Formula & Space group & Theory & Result \\
\hline
Cu2MgGeSe4 & Pmn21 & ML-r2SCAN & bulk modulus K 62 GPa \\
orthorhombic Nb$_3$TeI$_7$ & Pmmm & ML-HSE06 & predicted energy band gap 1.02 eV \\
RuAl(110) on SnO2-ended BaSnO3(001) (cubic perovskite structure) & - & ML-r²SCAN+rVV10 with HSE06 band edges & n-type SBH -0.26 eV \\
Sr2Ga2Fe4SiGe3 & R3m & ML-r²SCAN, quasi-harmonic to first order & mean linear thermal expansion coefficient at 300 K from r2SCAN 13.3 ×10⁻⁶ K⁻¹ \\